Formula  Functional  Remark  Work of separation per unit area [J m-2]
tetragonal Ba<sub>4</sub>As<sub>2</sub>O(001)/cubic RuGe(110) interface  ML-r2SCAN+rVV10  this method failed a lab check  1.5
cubic Ir(100)/cubic GeTe(100) interface  ML-r2SCAN+rVV10  this method failed a lab check  3.3